According to ML-HSE06 hybrid DFT, SrCd3C4O12 (#155) has an electronic part of the relative permittivity (ε_el) of 2.83.
At the ML-HSE06 hybrid DFT level, C2Pd2O5 (P42/m) shows an electronic part of the relative permittivity (ε_el) of 3.99.